formula  space group  functional  vibrational free energy F_vib at T = 100 K [meV/atom]
thallium bismuth platinum sulfide (TlBiPt₂S₆)  No. 4  ML-r²SCAN  31.2
YOF  Pnma  ML-r²SCAN  54.7